Q: What does ML-r2SCAN+rVV10 give for CdBi2Te4 (I-4)?
A: The C$_{13}$ is 18 GPa.

Task: estimate the ML-r2SCAN meta-GGA result for FePdPt$_{6}$ (P4/mmm).
Answer: C$_{13}$ 207 GPa

Q: What does ML-r2SCAN meta-GGA give for Hf$_{8}$In$_{2}$Ni$_{5}$Pt$_{5}$ (Pm)?
A: The C$_{13}$ is 130 GPa.

Task: estimate the ML-r2SCAN meta-GGA result for ordered AuW$_{0.2}$Mo$_{0.8}$ (P4/mmm).
Answer: C$_{13}$ 160 GPa

Task: estimate the ML-r2SCAN meta-GGA result for SrV5 (Pmmn).
Answer: C$_{13}$ 34 GPa

Task: estimate the ML-r2SCAN+U result for MgBi$_{3}$Fe$_{3}$TiO$_{12}$ (R3).
Answer: C$_{13}$ 57 GPa

Task: estimate the ML-r2SCAN meta-GGA result for La$_{3}$Au$_{3}$Zn (C2/m).
Answer: C$_{13}$ 55 GPa

Q: What does ML-r2SCAN meta-GGA give for Sc$_{3}$NiIr$_{2}$Sn$_{3}$ (P-62m)?
A: The C$_{13}$ is 103 GPa.

Task: estimate the ML-r2SCAN meta-GGA result for Fe2Co4Ir5Pd2 (P3m1).
Answer: C$_{13}$ 144 GPa

Q: What does ML-r2SCAN+U give for Sr$_{2}$Zn(PTe$_{4}$)(P$_{2}$Te$_{7}$) (P2$_{1}$/c)?
A: The C$_{13}$ is 17 GPa.

Q: What does ML-r2SCAN meta-GGA give for ZrRuZn2 (I4/mmm)?
A: The C$_{13}$ is 122 GPa.

Q: What does ML-r2SCAN meta-GGA give for La$_{4}$Rh$_{2}$Ni (I-42d)?
A: The C$_{13}$ is 44 GPa.

Q: What does ML-r2SCAN meta-GGA give for K$_{3}$Gd(PO$_{4}$)$_{2}$ (P2$_{1}$)?
A: The C$_{13}$ is 33 GPa.

Q: What does ML-r2SCAN+U give for CaCrGe$_{4}$O$_{10}$ (P4/ncc)?
A: The C$_{13}$ is 64 GPa.

Task: estimate the ML-r2SCAN+rVV10 and r2SCAN result for ordered Ge$_{0.5}$Si$_{0.5}$Se$_{2}$ (P-42c).
Answer: C$_{13}$ 21 GPa

Q: What does ML-r2SCAN meta-GGA give for Nb$_{3}$CSn (Cmcm)?
A: The C$_{13}$ is 137 GPa.